Estimates, from a fitted model

For each compound: ML-estimated enthalpy of formation from the elements [eV atom⁻¹]; ML-estimated volume per atom [Å³ per atom]; ML-estimated bulk modulus [GPa]
AuI3 (space group P21/c) -0.06 37.5 13
BaLi4N2 -0.48 15.20 48
GeMn2O5 -2.0 10.99 130
HfPd2Si -0.9 15.53 170
Cl2O6Sr -0.9 15.37 29
F4ScTl (space group #88) -3.4 15.99 46
NNaSTi -1.4 15.57 77
Yb0.96Te0.9S0.1 -1.8 31.3 47